Machine-learning estimates, not calculations

- YbIn(111) [Pm-3m] on a TiO2(101) [P42/mnm] substrate: surrogate r2SCAN+rVV10 (remark: this method failed a lab check: work of separation) work of separation 1.83 J/m²